ML estimates:

formula, symmetry, theory, remark, highest zone-center phonon frequency [cm-1]
Al5O3(NbO4)3, C2, ML-r²SCAN, without LO-TO splitting, 964